# Surrogate-model predictions for real and hypothetical materials (not simulated directly)

ML-r2SCAN shifted to the HSE06 gap gives orthorhombic magnesium imide (Pnma, #62) a long-wavelength refractive-index anisotropy of 0.046.
ML-DFT-r2SCAN gives hexagonal Ge2InS (P6_3/mmc, #194) a Fermi velocity vF (rms) of 5.67 ×10⁵ m/s.
ML-DFT-r2SCAN predicts that Hf3VIr12 (P4/mmm) has a visible transmittance T_vis at a film thickness of 10 nm of 12.5 %.
ML-r2SCAN shifted to the HSE06 gap gives monoclinic F2Ga3O6Sb (Cm, #8) a birefringence at 589 nm of 0.049.
ML-DFT-r2SCAN gives TlC4O2N2H3S (C2/m) a predicted hydrostatic deformation potential of the lowest direct gap (dE/d ln V) of 1.57 eV.
ML-r2SCAN+rVV10 gives a-C0.81H0.19 (2.425 g/cm3) (remark: a learned potential made the glass) a mean bond length ⟨d⟩ of 1.466 Å.
ML-r2SCAN+rVV10 gives orthorhombic Cs2PtS2 (Immm, #71) (T/K = 300) a percent of lattice heat conduction due to interband phonon tunneling of 2.2.
ML-DFT-r2SCAN predicts that hexagonal molybdenum dinitride (P-6m2, #187) has an absolute hydrostatic piezoelectric constant dh of 0.00 pC/N.
ML-DFT-r2SCAN gives KZn(CO3)H (P-6c2) (at 300 K) a κph ∥ c of 1.39 W/m-K.
ML-DFT-r2SCAN predicts that monoclinic CuGaSeTe (P2_1, #4) (T/K = 300) has a median relaxation time τ of the heat carriers of 65 ps.
ML-DFT-HSE06 gives orthorhombic CsMg5NbO8 (Immm, #71) a density ρ of 4.27 g/cm3.
ML-r2SCAN+rVV10 gives monoclinic KC6OF5·2H2O (C2/c, #15) a volume of 10.9 Å3/atom.
ML-r2SCAN+rVV10 predicts that Cu(111) on a C49-type TiSi2(010) substrate (remark: this method failed a lab check) has a work of adhesion Wad (at most 2γ_metal) of 3.04 J/m^2.
ML-DFT-r2SCAN predicts that triclinic Ag4C2F3La2S (P1, #1) has an energy width ΔE of the hyperbolic window of 0.598 eV.
ML-r2SCAN + SOC gives tetragonal ordered GeTe0.4S1.6 (I-4, #82) a hole-band spin splitting of 2.94 meV.
ML-DFT-r2SCAN predicts that monoclinic CaGa2MoO7 (Cc, #9) has a maximum longitudinal piezoelectric strain coefficient of 17.3 pC/N.